{"compound": "TiNiP2", "space_group": "P63/mmc", "method": "ML-PBEsol + SOC", "bulk resistivity at room temperature [micro-ohm cm]": 28.9}
{"compound": "hexagonal YSi2", "space_group": "P6/mmm", "method": "ML-r²SCAN", "bulk resistivity at room temperature [micro-ohm cm]": 21.8}